Machine-learning estimates, not calculations

formula; space group; case; theory; result
wurtzite ZnO; P63mc; carbon at a zinc site next to a chromium atom at an interstitial site; ML-HSE06; binding energy associated with C_Zn(+1) + Cr_i(+1) → C_Zn–Cr_i(+2) 1.76 eV
low quartz (silica); -; complex formed by a gallium atom occupying a silicon lattice site and interstitial vanadium; ML-HSE06; complex binding energy (positive = bound) for Ga_Si⁰ + vanadium_i²⁺ → (Ga_Si–vanadium_i)²⁺ 1.58 eV